Machine-learning estimates, not calculations

ML-r2SCAN+rVV10 predicts that tetragonal InGaAs2(100) [zincblende (110)] with a β-W(100) overlayer (remark: this method failed a lab check: work of separation) has a work of interfacial separation of 2.89 J/m2.

ML-r2SCAN+rVV10 predicts that I4/mmm In(110) on C2/m NbTe2(10-1) has a work of interfacial separation of 0.63 J/m2.

ML-r2SCAN+rVV10 predicts that Pmmn RuB2(001) on P-62m TaN(11-20) has a work of interfacial separation of 3.01 J/m2.

ML-r2SCAN+rVV10 predicts that hexagonal LaSeF(0001) with a hexagonal SrIn2P2(0001) overlayer has a work of interfacial separation of 0.99 J/m2.